Surrogate-model predictions

Calculations on a film of rock-salt KF (100) on paraelectric BaAl₂O₄ (0001) with ML-estimated r²SCAN+rVV10 yield a work of separation of 1.07 J/m².
With ML-estimated r²SCAN+rVV10, we obtain for a film of tetragonal TaTe₄ (110) on cubic SrTiO₃ (110) (remark: this method failed a lab check: work of separation) a work of separation of 0.32 J/m².
With ML-estimated r²SCAN+rVV10, we obtain for Fm-3m Pb(100) on Cc Cu2SiS3(010) (remark: this method failed a lab check: work of separation) a work of separation of 0.6 J/m².
Calculations on R-3m RbLaO2(0001) on P63mc GaN(0001)A with ML-estimated r²SCAN+rVV10 yield a work of separation of 0.65 J/m².